Estimated by a model fitted to DFT

| Compound | Functional | Remark | Separation work [J m-2] |
|---|---|---|---|
| hexagonal ZrB2(10-11)/monoclinic Co2Al9(001) junction | estimated r2SCAN+rVV10 | - | 3.43 |
| fcc Cu(111)/NaCl-type TbAs(100) junction | estimated r2SCAN+rVV10 | - | 1.84 |
| tetragonal Pt2Si(100)/cubic Nb3Al2C(110) junction | estimated r2SCAN+rVV10 | - | 3.71 |
| hexagonal Dy(0001)/tetragonal Li2CN2(101) junction | estimated r2SCAN+rVV10 | this method failed a lab check: work of separation | 0.84 |
| trigonal Sm2O2S(01-11)/tetragonal SnO(001) junction | estimated r2SCAN+rVV10 | - | 0.36 |
| tetragonal Pr2O2Te(103)/rhombohedral RbTbS2(10-14) junction | estimated r2SCAN+rVV10 | - | 1.05 |
| cubic Ba3SnO(110)/monoclinic Sr2Ru3O10(10-1) junction | estimated r2SCAN+rVV10 | - | 2.14 |
| monoclinic Pt3Si(110)/trigonal La2O2Se(0001) junction | estimated r2SCAN+rVV10 | this method failed a lab check: work of separation | 1.47 |
| rock-salt NbN(100)/cubic PtSn2(110) junction | estimated r2SCAN+rVV10 | - | 1.4 |
| Ibam Ti6Ge5(010) on P63/mmc Dy(10-10) | estimated r2SCAN+rVV10 | - | 2.64 |
| R-3 MgPdF6(0001) on P41212 SiO2(101) | estimated r2SCAN+rVV10 | - | 1.45 |
| trigonal Ag2F(10-10)/tetragonal AlInP2(001) [zincblende (100)] junction | estimated r2SCAN+rVV10 | this method failed a lab check: work of separation | 1.8 |
| I4/mmm WSi2(001) on I41/amd Sn(101) | estimated r2SCAN+rVV10 | - | 1.68 |
| trigonal BaMg2Sb2(0001)/rhombohedral Sb2TeSe2(0001) junction | estimated r2SCAN+rVV10 | - | 0.38 |
| hexagonal Cr2AlC(10-10)/hexagonal V2AlC(10-10) junction | estimated r2SCAN+rVV10 | - | 5.05 |
| Pnma CsPbBr3(010) on P-3m1 SrZn2As2(10-11) | estimated r2SCAN+rVV10 | - | 0.55 |
| cubic ErSb(100)/hexagonal NbB2(0001) junction | estimated r2SCAN+rVV10 | - | 2.76 |
| hexagonal Co(10-11)/tetragonal CuAlS2(101) junction | estimated r2SCAN+rVV10 | this method failed a lab check: work of separation | 1.81 |
| rhombohedral LaAlO3(01-12)/kesterite-type Cu2ZnSnS4(001) junction | estimated r2SCAN+rVV10 | - | 1.46 |
| cubic LaH2(111)/cubic SrTe(100) junction | estimated r2SCAN+rVV10 | this method failed a lab check: work of separation | 0.68 |
| hexagonal Cr2AlC(0001)/body-centered cubic K(111) junction | estimated r2SCAN+rVV10 | - | 1.14 |
| cubic LuMg(110)/WC-type ZrTe(10-10) junction | estimated r2SCAN+rVV10 | - | 1.61 |
| R-3c Al2O3(0001) on P-4m2 InGaAs2(100) [zincblende (110)] | estimated r2SCAN+rVV10 | - | 0.82 |
| hexagonal InGaO3(0001)/tetragonal CdSnP2(101) junction | estimated r2SCAN+rVV10 | - | 1.03 |